A fitted model's guesses for known or invented materials (not simulated directly).

When melt-quenched amorphous Ti0.4Al0.39Si0.21Ox is calculated with ML-r2SCAN+rVV10 (remark: a learned potential made the glass), the energy of formation ΔEf is -3.2 eV atom⁻¹. When a-Fe–Hf–B (83 at.% Fe, 7 at.% Hf and 10 at.% B) is calculated with ML-r2SCAN meta-GGA (remark: a learned potential made the glass), the mass density is 8.3 g/cc.